# ML estimates for known or invented materials (not calculations)

ML-DFT-r2SCAN run on SrY4In4Hg6Pt2 (P1) finished: width of hyperbolic range = 0.000 eV
ML-r²SCAN+U run on tetragonal Cu2Se2O5Br2 (P-4) finished: largest spin moment within a sphere = 0.64 μB
ML-DFT-r2SCAN run on hexagonal titanium rhenium silicide (TiReSi) (P-62m) finished: states at the Fermi level = 0.222 per eV per atom
ML-DFT-HSE06 run on tetragonal CsBe4As2P (P4/mmm) finished: estimated least direct gap with spin-orbit coupling = 1.15 eV